compound  space group  functional  plasma energy [eV]
Y$_2$NbRu$_2$  No. 71  ML-r2SCAN  4.0
LaCo$_2$Te$_3$  No. 191  ML-r2SCAN  1.9
La2Zr3TiGeIr3  R-3m  ML-r2SCAN  2.8
Cu$_8$Ni$_7$Pd$_7$Au$_2$  No. 164  ML-r2SCAN  4.8
Y$_2$Hf$_3$Ni$_5$Bi$_3$As$_2$  No. 189  ML-r2SCAN  2.3
LaNiSb$_9$  No. 194  ML-r2SCAN  3.8
Na$_2$Li$_4$Cr$_9$Te$_{18}$  No. 12  ML-r2SCAN+rVV10  1.7
Ir$_2$CuAl$_8$  No. 71  ML-r2SCAN  3.9